{"formula": "AgTaO3–LaGaO3 heterointerface, (001) orientation, at the in-plane lattice constant of SrTiO3", "xc": "an ML model of a dielectric-dependent hybrid+SOC", "remark": "this method failed a lab check", "ΔE_c (LaGaO3 relative to AgTaO3) [eV]": 1.78}
{"formula": "single-layer SnSe2 in contact with Ga(010)", "xc": "ML-r²SCAN+rVV10", "W_ad (unrelaxed) [J m-2]": 4.60}
{"formula": "Fe4NiLi3O8", "sg": "P1", "xc": "ML-r²SCAN+U+rVV10", "effective mass of electrons [mₑ]": 4.8}
{"formula": "ZnTl3O4", "sg": "P63", "xc": "ML-r²SCAN+U", "bulk modulus K [GPa]": 48.9}
{"formula": "amorphous Ti44Zr24W19Si13", "xc": "ML-r2SCAN", "remark": "a learned potential made the glass", "ρ [g cm⁻³]": 7.56}
{"formula": "Zn0.1875Cd0.8125Se–MgS0.625Te0.375 heterointerface, (001) orientation, at the in-plane lattice constant of GaAs", "xc": "ML-HSE06+SOC", "remark": "this method failed a lab check", "ΔE_v (Zn0.1875Cd0.8125Se relative to MgS0.625Te0.375) [eV]": -0.05}
{"formula": "La21Sc12TiRu4", "sg": "Fd-3m", "xc": "ML-r2SCAN", "ħω_p [eV]": 1.53}
{"formula": "KGdMo2O8", "sg": "C2/c", "xc": "ML-r2SCAN", "effective mass of electrons [mₑ]": 4.5}
{"formula": "LuSbP2O9", "sg": "P1", "xc": "ML-r2SCAN", "average lattice thermal conductivity κ_L at 300 K without isotope scattering (Boltzmann transport equation, r2SCAN) [W m-1 K-1]": 3.5}
{"formula": "Ta2P8Se9S3Cl10", "sg": "P-1", "xc": "ML-r²SCAN+rVV10", "formation energy [eV per atom]": -0.66}
{"formula": "Rh3NaK4O8", "sg": "R-3m", "xc": "ML-r2SCAN", "formation energy [eV per atom]": -1.34}
{"formula": "a-Si34As18Sb48", "xc": "an ML model of a learned potential", "ρ [g cm⁻³]": 4.92}
{"formula": "FeNi3Se4", "sg": "P31m", "xc": "ML-r2SCAN", "ħω_p [eV]": 2.41}
{"formula": "4H SiC(10-10) on P3121 Te(10-10)", "xc": "ML-r²SCAN+rVV10 with HSE06 band edges", "ΔE_v (SiC relative to Te) [eV]": -1.56}
{"formula": "zinc metastannate (ZnSnO3)", "sg": "R-3", "case": "F atom occupying an O lattice site (FO), Δμ at the growth limit of lowest defect ΔH_f", "xc": "ML-r²SCAN with HSE06 band edges", "remark": "further charges may be stable", "midgap formation energy [eV]": -1.04}
{"formula": "Mo58Co42 metallic glass", "xc": "ML-r2SCAN", "remark": "a learned potential made the glass", "formation energy [eV per atom]": 0.28}